# Surrogate-model predictions for materials that may not exist

When Ba2Sr3CaS6 in C2/m is calculated with ML-r2SCAN+rVV10, the predicted direct band gap deformation potential ∂Eg,dir/∂ln V is 2.03 eV.

When Ca3SnS4 in Cmmm is calculated with ML-r2SCAN+rVV10, the predicted direct band gap deformation potential ∂Eg,dir/∂ln V is 4.03 eV.

When AgSnGeO5 in C2/c is calculated with ML-r2SCAN, the predicted direct band gap deformation potential ∂Eg,dir/∂ln V is -0.89 eV.

We ran ML-r2SCAN on pseudolyonsite (Cu3V2O8) and found that its predicted direct band gap deformation potential ∂Eg,dir/∂ln V is 1.15 eV.

When La3Ag3Ge2Se3S7 in Cmc21 is calculated with ML-r2SCAN+rVV10, the predicted direct band gap deformation potential ∂Eg,dir/∂ln V is 0.44 eV.

When K2CeS3 in C2/m is calculated with ML-r2SCAN, the predicted direct band gap deformation potential ∂Eg,dir/∂ln V is -0.59 eV.

When Na5Ti2Hf2O9(PO4) in P-1 is calculated with ML-r2SCAN, the predicted direct band gap deformation potential ∂Eg,dir/∂ln V is -2.03 eV.

When NaScAs2O7 in P-1 is calculated with ML-r2SCAN, the predicted direct band gap deformation potential ∂Eg,dir/∂ln V is -2.90 eV.

We ran ML-r2SCAN+U on CoO(PO4) in Cc and found that its predicted direct band gap deformation potential ∂Eg,dir/∂ln V is 0.25 eV.

When Fr3Mg3Sb6AsSe6 in P1 is calculated with ML-r2SCAN+rVV10, the predicted direct band gap deformation potential ∂Eg,dir/∂ln V is 0.85 eV.

We ran ML-r2SCAN on Cs2SO3 in P-3m1 and found that its predicted direct band gap deformation potential ∂Eg,dir/∂ln V is -0.60 eV.

When CsPO2N2H4 in P43212 is calculated with ML-r2SCAN, the predicted direct band gap deformation potential ∂Eg,dir/∂ln V is -4.87 eV.

We ran ML-r2SCAN on Sr2MgWO6 in Fm-3m and found that its predicted direct band gap deformation potential ∂Eg,dir/∂ln V is -1.00 eV.

We ran ML-r2SCAN on BaTiN2 in Pmmn and found that its predicted direct band gap deformation potential ∂Eg,dir/∂ln V is 1.21 eV.

We ran ML-r2SCAN+rVV10 on C4H8N2O2S in P-1 and found that its predicted direct band gap deformation potential ∂Eg,dir/∂ln V is 1.19 eV.

We ran ML-r2SCAN on CaAsSbO6 in P-31c and found that its predicted direct band gap deformation potential ∂Eg,dir/∂ln V is -5.27 eV.

When NiGeCrO6 in P42nm is calculated with ML-r2SCAN+U, the predicted direct band gap deformation potential ∂Eg,dir/∂ln V is -0.81 eV.

We ran ML-r2SCAN+rVV10 on Cs3AlAs2 in P4/mmm and found that its predicted direct band gap deformation potential ∂Eg,dir/∂ln V is -2.74 eV.

When Ca4P3 in Pbam is calculated with ML-r2SCAN+rVV10, the predicted direct band gap deformation potential ∂Eg,dir/∂ln V is 1.58 eV.

We ran ML-r2SCAN+rVV10 on C19H16N2OS in P1 and found that its predicted direct band gap deformation potential ∂Eg,dir/∂ln V is 0.88 eV.

When FrMgInF6 in Imma is calculated with ML-r2SCAN, the predicted direct band gap deformation potential ∂Eg,dir/∂ln V is -3.80 eV.

We ran ML-r2SCAN on ScNbO4 in P-1 and found that its predicted direct band gap deformation potential ∂Eg,dir/∂ln V is -0.97 eV.

When K2SeO3 in P-3m1 is calculated with ML-r2SCAN, the predicted direct band gap deformation potential ∂Eg,dir/∂ln V is 0.40 eV.

We ran ML-r2SCAN+rVV10 on NH4BSbO4F in Cc and found that its predicted direct band gap deformation potential ∂Eg,dir/∂ln V is -2.78 eV.